Machine-learning estimates for known or invented materials.

Within ML-r²SCAN+rVV10, AuK3Rb2P2 (P6_3/mmc) (T = 300 K) is found to have a monoisotopic lattice thermal conductivity of 0.79 W/m-K.
chalcopyrite AlLiTe2 was studied in ML-r2SCAN, where its Tr(κL)/3 of the isotopically pure material at 300 K (BTE, r2SCAN functional) equals 7.2 W/m-K.